Source of all values: a machine-learned model estimating the named method's output, not calculations or measurements. Some random noise has been added.

The surrogate r2SCAN+rVV10 relaxed separation work for the Ag(111)/MgAl₂O₄(001) boundary decorated with a sheet density of 8.4e14 zirconium atoms per cm² (remark: this method failed a lab check: a work of adhesion's change between two substrates) is 1.8 J/m2.
Surrogate HSE06 interstitial-to-cluster binding energy for a single scandium interstitial trapped by a vacancy decorated with one As on adjacent substitutional sites in diamond cubic silicon (Fd-3m, no. 227) (remark: all defects neutral): 3.64 eV.
In this work, the binding energy (positive if they attract) (between neutral defects) for a defect pair of a substitutional La impurity at the Ge site and a substitutional La impurity at the Ge site in zinc blende SiGe (chemically ordered alloy) at the surrogate HSE06 level is 1.0 eV.
If you need the E_b for neutral pair from neutral constituents (energy cost of separating the pair) for Ge on Ti's site next to interstitial Fe in rutile TiO2 (P42/mnm), surrogate HSE06 gives 0.6 eV.
Method: surrogate r2SCAN+rVV10; property: separation energy per unit area (after relaxation, impurity kept on the side that minimizes the energy); structure: the Cu(001)/TaB(111) interface with a sheet density of 1.2e15 hydrogen atoms per cm² (remark: this method has passed no lab check, and failed one on pairs that react); value: 2.2 J/m2.
